Learned estimates of DFT results for known or invented materials (not simulated directly):

[ML-r2SCAN+U+rVV10] NiZrPtO6 [Pna21]: predicted minimum direct band gap = 0.25 eV
[ML-r2SCAN] PaCo2Zn [P6_3/mmc, hexagonal]: interband contribution to ε2 at 0.75 eV = 43.8
[ML-r2SCAN] Ba3(ScO3)P [Immm, orthorhombic]: highest LO phonon frequency at Γ = 589 cm⁻¹
[ML-r2SCAN] MnPt3Zn [C2/c, monoclinic]: interband contribution to ε2 at 1 eV = 44.0
[ML-r2SCAN] CaMg2Nb3 [Cmmm]: resistivity–mean free path product along the best axis = 12.0 ×10⁻¹⁶ Ω m²
[ML-r2SCAN] EuIr2Si2 [I4/mmm]: SOC-corrected cohesive energy = 5.90 eV/atom
[ML-r2SCAN+rVV10] La(C4H4N2)2(SCN)2 [C2/m, monoclinic]: predicted minimum direct band gap = 2.79 eV
[ML-r2SCAN] PtAgZnAl [F-43m, cubic]: ε2 at 633 nm = 2.1